# Values estimated by a neural network for possibly hypothetical materials (not simulated directly)

| compound | functional | remark | effective work function [eV] |
|---|---|---|---|
| a-ZrO2/InSn interface | ML-r²SCAN | a learned potential made the glass; this method failed a lab check | 4.1 |
| Tc on amorphous Al2O3 | ML-r²SCAN | a learned potential made the glass; this method failed a lab check | 4.2 |
| a-Al2O3/crystalline Zr3Mo interface | ML-r²SCAN | a learned potential made the glass; this method failed a lab check | 3.6 |
| crystalline Pt3WC4 on amorphous ZrO2 with 4.5 O/nm² between them | ML-r²SCAN | a learned potential made the glass; this method failed a lab check | 4.6 |
| SrTi on amorphous Al2O3 | ML-r²SCAN | a learned potential made the glass; this method failed a lab check | 3.3 |
| a-ZrO2/crystalline Ti3Pt interface, with 2 interfacial O atoms per nm² | ML-r²SCAN | a learned potential made the glass; this method failed a lab check | 3.6 |
| a-HfO2/largely disordered Zr3Sr interface | ML-r²SCAN | a learned potential made the glass; this method failed a lab check | 3.3 |
| crystalline Mo3VN4 on amorphous ZrO2 | ML-r²SCAN | a learned potential made the glass; this method failed a lab check | 3.9 |
| a-SiO2/Ti3W interface | ML-r²SCAN | a learned potential made the glass; this method failed a lab check | 3.7 |
| a-SiO2/Ni3N interface | ML-r²SCAN | a learned potential made the glass; this method failed a lab check | 4.4 |
| a-ZrO2/crystalline Hf3ScC4 interface | ML-r²SCAN | a learned potential made the glass; this method failed a lab check | 3.7 |
| a-Al2O3/crystalline Re3Hf interface | ML-r²SCAN | a learned potential made the glass; this method failed a lab check | 4.2 |
| Cd3Pd on amorphous ZrO2 | ML-r²SCAN | a learned potential made the glass; this method failed a lab check | 3.9 |
| largely disordered TaY on amorphous HfO2 with 7 O/nm² between them | ML-r²SCAN | a learned potential made the glass; this method failed a lab check | 3.3 |
| a-ZrO2/PdNb interface | ML-r²SCAN | a learned potential made the glass; this method failed a lab check | 4.1 |
| a-ZrO2/crystalline Ni3Ir interface | ML-r²SCAN | a learned potential made the glass; this method failed a lab check | 4.7 |
| a-HfO2/crystalline PdW interface | ML-r²SCAN | a learned potential made the glass; this method failed a lab check | 4.3 |
| a-HfSiO4/PdFe interface, with 4.5 interfacial O atoms per nm² | ML-r²SCAN | a learned potential made the glass; this method failed a lab check | 5.5 |
| a-HfO2/NiPd interface | ML-r²SCAN | a learned potential made the glass; this method failed a lab check | 4.6 |
| a-ZrO2/largely disordered Cd3La interface | ML-r²SCAN | a learned potential made the glass; this method failed a lab check | 3.5 |
| WY on amorphous HfO2 | ML-r²SCAN | a learned potential made the glass; this method failed a lab check | 3.3 |
| a-ZrO2/AlMo interface, with 2 interfacial O atoms per nm² | ML-r²SCAN | a learned potential made the glass; this method failed a lab check | 3.8 |
| a-HfO2/AuZr interface, with 7 interfacial O atoms per nm² | ML-r²SCAN | a learned potential made the glass; this method failed a lab check | 3.9 |
| a-ZrO2/Mn3Bi interface | ML-r²SCAN | a learned potential made the glass; this method failed a lab check | 4.2 |